Surrogate-model predictions

| Formula | Space group | System | Method | Pairing energy (> 0 is attractive) for neutral pair from neutral constituents [eV] |
|---|---|---|---|---|
| monoclinic HfO₂ | No. 14 | pair made of a substitutional Si impurity at the Hf site and the Ni interstitial | ML-HSE06 | 1.39 |